Rough figures, taken from calculations and perturbed at random.

Next is Na migration by the vacancy mechanism in ZnO (P63mc, wurtzite, on Zn's site, paired with a vacancy of Zn, charge -3) (remark: The guest and the vacancy have formal charges of one sign, so they may repel, and be kept together only by the definition), where approximate DFT-r2SCAN puts the migration barrier ΔEm in all three dimensions (upper limit) at about 1.24 eV.
With exchange and correlation described by approximate DFT-r2SCAN, the minimum energy found with respect to the nearest pair for charge +2 and defect–defect distance 4.34 Å for F on O's site next to Hf on In's site in bixbyite In2O3 (Ia-3) is -0.2 eV.
With approximate DFT-r2SCAN, the conduction band offset (Si relative to Si0.75Ge0.25) for the interface of Si on Si0.75Ge0.25(001) (remark: the alloy is an ordered stand-in) is about -0.03 eV.
With approximate DFT-HSE06, the migration barrier for 3D diffusion for Cu_i diffusion in bixbyite indium(III) oxide (No. 206, 1+ charge state) is about 0.3 eV.
Note on Na_i diffusion in anatase titanium dioxide (No. 141, 1+ charge state): migration barrier for 3D diffusion with approximate DFT-r2SCAN is about 0.19 eV.
Next is diffusion of the O_N-v_N complex in wurtzite gallium nitride (No. 186, 2+ charge state) (remark: The guest and the vacancy have formal charges of one sign, so they may repel, and be kept together only by the definition), where approximate DFT-r2SCAN puts the highest saddle-point energy for solute jumps at 2.93 eV.
System: Mg on Hf's site next to S on O's site in monoclinic HfO2 (P21/c) (remark: Mg_Hf–S_O(+4) may not be converged); functional: approximate DFT-HSE06; (4+/2+) CTL below the CBM: 4.4 eV.
The approximate r2SCAN with HSE06 band edges hole Schottky barrier for La3Sn7 on InAlAs2(001) (remark: this method failed its lab check) is about 1.34 eV.
We consider the Te impurity in Au at T = 700 K, for which the approximate DFT-r2SCAN free energy of grain boundary segregation is -0.31 eV.
In the approximate DFT-HSE06 description of the gold–hydrogen complex (Au_Si–H_i) in diamond cubic silicon (remark: at or just beyond a band edge in HSE06), the (2+/+) CTL above the VBM is about -0.1 eV.
Density functional theory with approximate r2SCAN with hybrid band edges puts the conduction band offset (CBO, Ge0.6Zr0.4O2 relative to GaN) for the Zr0.4Ge0.6O2/GaN interface (remark: a learned potential made the glass; this method failed a lab check: barrier for electrons) at about 1.95 eV.
The table lists the approximate DFT-HSE06 partition energy E_part (in In0.5Al0.5As − in InP) for scandium substituted for aluminum or indium at the interface between In0.5Al0.5As and the InP(001) substrate (1.43×10¹⁴ per cm²) as about 0.22 eV.
